Q: What does ML-DFT-r2SCAN give for NdLi2Al (space group P63/mmc) (remark: 4f levels left out)?
A: The predicted energy gap is 0.0 eV.

Q: What does ML-DFT-r2SCAN give for Pt5Ru13Pd8Ta5Zr (space group No. 160)?
A: The shear modulus of elasticity is 125 GPa.

Task: estimate the ML-r2SCAN+rVV10 result for the (011) face of calcium silver selenide CaAg2Se2 (space group No. 62).
Answer: IP 5.0 eV

Q: What does ML-DFT-r2SCAN give for ZrTi3Fe3Cu2Pd6 (space group C2/m)?
A: The Drude plasma frequency is 3.1 eV.

Q: What does ML-HSE06 + SOC give for the Cd0.125Mg0.875Se0.875Te0.125/AlSb heterojunction (substrate: GaSb(001)) (remark: this method failed a lab check)?
A: The band offset VBM(first layer) − VBM(second layer) is -1.7 eV.

Q: What does ML-r2SCAN+rVV10 with HSE06 band edges give for Ag on the In site in silver indium selenide AgInSe2 (space group No. 122) (remark: further charges may be stable)?
A: The transition level ε(-1/0) measured from the VBM is 0.4 eV.

Q: What does ML-r2SCAN+rVV10 give for Pt3Sn(111) on Nb2O5(100) (B-type pentoxide structure) (remark: this method failed a lab check)?
A: The work of interfacial separation per unit area is 0.9 J m-2.

Q: What does ML-r2SCAN+rVV10 give for Ag2GeS3(010) with a K2SnCl6(110) overlayer (remark: this method failed a lab check)?
A: The interface separation energy is 0.3 J m-2.

Q: What does ML-DFT-HSE06 give for YLaTeSe (space group No. 160)?
A: The predicted energy gap is 0.0 eV.

Task: estimate the ML-DFT-r2SCAN result for Mo3Cu2InC4N2 (space group No. 12).
Answer: shear modulus of elasticity 91 GPa

Task: estimate the ML-r2SCAN+rVV10 result for amorphous Ba17.9Pb16.4La11.6Al2.4O44.5N7.2 (remark: a learned potential made the glass).
Answer: density (d) 6.4 g/cm^3

Task: estimate the ML-r2SCAN+rVV10 result for orthorhombic perovskite-structured YAlO3(001) with a Cr(110) overlayer (remark: this method failed a lab check).
Answer: work of interfacial separation per unit area 2.2 J m-2